## Cl1 O3 Sn1 V1 in Pnma, orthorhombic
ML-r²SCAN results
remark: without LO-TO splitting
highest optical phonon frequency at Γ: 889 cm^-1